Surrogate-model predictions for real and hypothetical materials:

According to ML-r²SCAN, As in dilute solid solution in bcc molybdenum has a heat of solution from its element of 0.46 eV.

According to ML-r²SCAN, Mg$_{2}$InN(001) [No. 59] has a surface energy of 0.66 J/m².

At the ML-r²SCAN+rVV10 with HSE06 band edges level, Fe(110) on HfGeO4(112) (scheelite structure) shows an electron barrier of 2.54 eV.

According to ML-r²SCAN+rVV10, the NiSi$_{2}$(110)–TiS$_{3}$ monolayer interface has a unrelaxed work of separation of 0.56 J/m².

At the ML-r²SCAN+rVV10 level, CaTa2Ga4 [C2/m] shows a bulk modulus of 103 GPa.

According to ML-r²SCAN+rVV10, Ti in dilute solid solution in metallic silver [No. 166] has a heat of solution from its element of 0.69 eV.

At the ML-r²SCAN with HSE06 band edges level, Sn on In's site in Cu2InAlS4 [I-4] (remark: further charges may be stable) shows a transition level above valence band (0/-1) of 1.64 eV.

According to ML-r²SCAN+rVV10 with HSE06 band edges, the TaN(100)–MoSe$_{2}$ monolayer interface (remark: this method failed a lab check) has an electron barrier of 0.46 eV.

At the ML-r²SCAN+rVV10 level, CuAsH$_{3}$O$_{3}$F$_{9}$ [No. 6] shows an electron effective mass of 16.0 electron masses.

According to ML-r²SCAN+rVV10 with HSE06 band edges, a TlI(001)/hexagonal MoTe$_{2}$(0001) heterostructure has a valence offset (film less substrate) of -0.43 eV.

According to ML-r²SCAN+rVV10, cubic CdSe(110)/BaS$_{3}$(001) (remark: this method failed a lab check) has a work of separation of 0.41 J/m².

According to ML-r²SCAN+rVV10 with HSE06 band edges, a BaZrO$_{3}$(100)/trigonal La$_{2}$O$_{3}$(0001) heterostructure has a valence offset (film less substrate) of -0.32 eV.